Machine-learning estimates, not calculations

rutile SnO2 [P42/mnm], Hf on Sn's site next to Ni on Sn's site by estimated HSE06 (remark: shallow levels aren't counted) => transition level above valence band (+2/+1) 0.01 eV
3C-CSi, diffusion of Si-site Sn via Si vacancies, 4+ charge state by estimated r2SCAN => migration barrier 6.32 eV
θ-Al2O3 [C2/m], Cd on Al's site next to a vacancy of Al by surrogate HSE06 => binding energy (positive if they attract) (Fermi level at mid-gap) -1.18 eV
rock-salt MgO, complex formed by an interstitial Na atom and a C substitutional on O by estimated HSE06 => binding energy (positive if they attract) (C_O(0) + Na_i(+1) → C_O–Na_i(+1)) 0.25 eV
C54 Si2Ti, diffusion of Si-site Ag via Si vacancies by estimated r2SCAN => migration barrier 1.41 eV
wurtzite GaN, complex formed by an interstitial Ni atom and a Ba substitutional on Ga by estimated HSE06 => binding energy (positive if they attract) (Ba_Ga(0) + Ni_i(+2) → Ba_Ga–Ni_i(+2)) 0.66 eV
zinc-blende GaP [F-43m], As on P's site next to O on P's site by estimated HSE06 => binding energy (positive if they attract) (As_P(0) + O_P(+1) → As_P–O_P(+1)) 0.15 eV
diamond-cubic Ge, complex formed by Sn on a lattice site and Si on a lattice site by ML-HSE06 => binding energy (positive if they attract) (Si_Ge(0) + Sn_Ge(0) → Si_Ge–Sn_Ge(0)) 0.01 eV
diamond cubic Si, complex formed by Pd on a lattice site and Au on a lattice site by ML-HSE06 (remark: shallow levels aren't counted) => transition level above valence band (0/-1) 0.6 eV
monoclinic Ga2O3, complex formed by an interstitial Cr atom and a Ba substitutional on Ga by ML-HSE06 (remark: shallow levels aren't counted) => transition level above valence band (+2/+1) 1.8 eV
wurtzite AlN, complex formed by an interstitial Co atom and a Mg substitutional on Al by ML-estimated HSE06 => binding energy (positive if they attract) (Mg_Al(0) + Co_i(+2) → Mg_Al–Co_i(+2)) 1.47 eV
hexagonal BN, complex formed by a Ta substitutional on B and a Cl substitutional on N by ML-HSE06 (remark: shallow levels aren't counted) => transition level above valence band (0/-1) 4.4 eV
LaAlO3 [R-3c], Ga migration by the interstitial mechanism, rhombohedral, charge +3 by ML-r2SCAN => migration barrier 0.99 eV
cubic O3Y2, complex formed by a Si substitutional on Y and a Cd substitutional on Y by ML-predicted HSE06 => binding energy (positive if they attract) (Cd_Y(0) + Si_Y(+1) → Cd_Y–Si_Y(+1)) 0.88 eV
tetragonal O3SrTi [I4/mcm, No. 140], complex formed by a Ti vacancy and a C substitutional on Sr by ML-predicted HSE06 => binding energy (positive if they attract) (Fermi level at the host's own trapped hole's level) 0.7 eV
α-quartz SiO2 [P3221], interstitial F next to interstitial Li by ML-estimated HSE06 => binding energy (positive if they attract) (F_i(-1) + Li_i(-1) → F_i–Li_i(-2)) -0.19 eV